Estimates, from a fitted model

ML-estimated band gap [electron volts]
Cs₄HgSe₄H₀.₈₅Na₀.₁₅O₀.₅: 1.71
CsFeBiSeF₄: 1.99
Na₂TlSbS₃: 2.25
Na₀.₅K₁.₅MoS₄: 2.24
TlDyO₂: 2.63
CrC4IO5: 2.63
trigonal Sr₄Ta₄NiS₁₅ [P3̄m1, trigonal]: 1.25
Al₂SiO₄(OAg)₂: 3.77
MgZrZn₃O₆: 4.07
Rb2Pd(BrCl2)2: 1.76
Li3Pr0.2Dy0.8As2 [P-3m1]: 0.88
AuS24I3 [R3m]: 1.87
KB: 2.36
CsNdS₂O₈: 7.21
BaCu₂SnO₄: 1.91
AlAg5Se4: 1.27
Nd2Cl0.4Br0.6CN3: 3.09
CsZr₀.₁₈Mo₁.₈₂O₆: 3.11
Dy₃Al₀.₅SiS₄.₂Te₂.₈: 1.71
monoclinic Rb₃AsP₃Se₉ [P2₁/c, monoclinic]: 1.94
Li5Eu2GaO7: 3.07
La₀.₄Pr₀.₆IO: 4.38
C₀.₉₇Ge₀.₀₃Br₄: 3.33
TlW3Br3Cl4: 2.73
K₂H₅NO₂: 5.10
CaAl₈S₁₃: 3.68
CsSn₀.₉₅Ge₀.₀₅Br₃: 1.79
NMnB₁₄: 2.06
La₀.₉₆Fe₀.₈Bi₀.₂O₃: 2.11
HgSb2S4: 1.73
Y₂Te₃: 1.15
SrGd₃B₃MoO₁₃: 3.42